Machine-learning estimates, not calculations

formula, theory, remark, result
Cmcm ZrSi2(010) on Pm-3m TiRe(110), ML-r2SCAN+rVV10, -, work per unit area to separate the interface into two free surfaces 5.21 J/m^2
P6/mmm YGa2(0001) on Pm-3m PrCd(111), ML-r2SCAN+rVV10, -, work per unit area to separate the interface into two free surfaces 2.23 J/m^2
orthorhombic CoB(001)/rhombohedral HgIn(10-14) interface, ML-r2SCAN+rVV10, -, work per unit area to separate the interface into two free surfaces 2.32 J/m^2
rhombohedral Ba2PCl(10-14)/rhombohedral NaScO2(10-14) interface, ML-r2SCAN+rVV10, -, work per unit area to separate the interface into two free surfaces 0.51 J/m^2
orthorhombic Nb5B6(010)/hexagonal GaN(10-10) interface, ML-r2SCAN+rVV10, this method failed a lab check: work of separation, work per unit area to separate the interface into two free surfaces 3.01 J/m^2
tetragonal Sr4P2O(101)/wurtzite-derived Mg2PN3(100) interface, ML-r2SCAN+rVV10, -, work per unit area to separate the interface into two free surfaces 1.13 J/m^2
trigonal CaMg2Sb2(0001)/tetragonal Cu2S(101) interface, ML-r2SCAN+rVV10, -, work per unit area to separate the interface into two free surfaces 0.74 J/m^2
P63/mmc Mg(0001) on Fm-3m KH(100), ML-r2SCAN+rVV10, this method failed a lab check: work of separation, work per unit area to separate the interface into two free surfaces 0.37 J/m^2
zinc-blende AlSb(110)/orthorhombic CaCl2(100) interface, ML-r2SCAN+rVV10, -, work per unit area to separate the interface into two free surfaces 0.78 J/m^2
TiN(001) on Si-ended CoSi(111) (FeSi structure), ML-r2SCAN+rVV10, "this method has passed no lab check, and failed one on pairs that react", reversible work per unit area to separate the interface into two free surfaces 1.88 J/m^2
Pnnm CuSe2(010) on I-42d SiO2(110), ML-r2SCAN+rVV10, this method failed a lab check: work of separation, work per unit area to separate the interface into two free surfaces 0.63 J/m^2
TiAl(101) on ThO2(110) (fluorite structure), ML-r2SCAN+rVV10, this method failed a lab check: a work of adhesion's change between two substrates, reversible work per unit area to separate the interface into two free surfaces 1.35 J/m^2
tetragonal Ba2ZnN2(101)/tetragonal BaS3(100) interface, ML-r2SCAN+rVV10, -, work per unit area to separate the interface into two free surfaces 0.7 J/m^2
hexagonal Sc5Ge3(0001)/tetragonal Sn(101) interface, ML-r2SCAN+rVV10, -, work per unit area to separate the interface into two free surfaces 2.2 J/m^2
P42/n Zr3Ge(100) on P4/nmm AgLaOS(001), ML-r2SCAN+rVV10, this method failed a lab check: work of separation, work per unit area to separate the interface into two free surfaces 3.1 J/m^2
Fm-3m Ag(111) on I4/mcm Ta5Ge3(101), ML-r2SCAN+rVV10, -, work per unit area to separate the interface into two free surfaces 2.41 J/m^2
fcc Pt(111)/orthorhombic MgTi2O5(110) interface, ML-r2SCAN+rVV10, this method failed a lab check: work of separation, work per unit area to separate the interface into two free surfaces 1.17 J/m^2
orthorhombic Cu2SnTe3(101)/orthorhombic Fe3Al2Si4(010) interface, ML-r2SCAN+rVV10, -, work per unit area to separate the interface into two free surfaces 1.94 J/m^2
Pm-3m YZn(100) on Fm-3m SnTe(110), ML-r2SCAN+rVV10, this method failed a lab check: work of separation, work per unit area to separate the interface into two free surfaces 2.13 J/m^2
TaN(11-20) (P-62m)/fluorite-type NiSi2(110) interface, ML-r2SCAN+rVV10, -, work per unit area to separate the interface into two free surfaces 1.57 J/m^2
cubic AlAs(110)/trigonal Rb2PtC2(10-10) interface, ML-r2SCAN+rVV10, -, work per unit area to separate the interface into two free surfaces 0.32 J/m^2
Al(111)–MgTiO3(0001) interface, ML-r2SCAN+rVV10, this method failed a lab check: a work of adhesion's change between two substrates, reversible work per unit area to separate the interface into two free surfaces 0.71 J/m^2
D03 Fe3Al(110)/trigonal Ta2C(0001) interface, ML-r2SCAN+rVV10, -, work per unit area to separate the interface into two free surfaces 4.8 J/m^2
I4/m Hf5Te4(100) on I4/m Zr5Te4(100), ML-r2SCAN+rVV10, -, work per unit area to separate the interface into two free surfaces 1.89 J/m^2